Predictions of a model fitted to DFT for real and hypothetical materials (not calculations).

At the ML-r²SCAN level, trigonal SnRe2O6 (P-31m) shows an incompressibility of 243 GPa.